A fitted model's guesses for materials that may not exist

We ran ML-r2SCANh on Al2ZnBaS5 (space group No. 4) and found that its static k value is 9.8.

When C22H16O2 (space group No. 7) is calculated with ML-r2SCAN and r2SCAN+rVV10, the static k value is 3.93.

We ran ML-r²SCAN on Zr2O9As2 (space group No. 12) and found that its static k value is 10.8.

We ran ML-r²SCAN on Hf2Mg6P6ClF (space group No. 225) and found that its static k value is 35.6.

When In2Ca4Ge3P2N12 (space group No. 143) is calculated with ML-r²SCAN, the static k value is 15.6.

When IrSn2Be4Rb2F22 (space group No. 55) is calculated with ML-r²SCAN, the static k value is 5.16.

When Ag3MgLi3Ba2O6 (space group No. 144) is calculated with ML-r2SCANh, the static k value is 13.2.

We ran ML-r2SCAN and r2SCAN+rVV10 on NPO4 (space group No. 62) and found that its static k value is 5.42.

We ran ML-r2SCANh on vanadium dioxide (VO2) (space group No. 88) and found that its static k value is 33.1.

When Ta2HgNi3Li6O12 (space group No. 6) is calculated with ML-r2SCAN+U, with HSE06's ε∞, the static k value is 20.8.

We ran ML-r2SCAN+rVV10 on RhSi2P (space group No. 31) and found that its static k value is 21.3.

When Zn23SiSe18S6 (space group Cm) is calculated with ML-r2SCAN and r2SCAN+rVV10, the static k value is 9.9.

When NbZnO3F (space group No. 2) is calculated with ML-r²SCAN, the static k value is 14.1.

We ran ML-r2SCAN+U and HSE06 on Ga3Mn2TaO9 (space group Pa-3) and found that its static k value is 18.9.

We ran ML-r2SCAN+U and HSE06 on WNiYNaO6 (space group No. 4) and found that its static k value is 15.6.

When Li2VNbO6 (space group Pmmm) is calculated with ML-r²SCAN, the static k value is 35.8.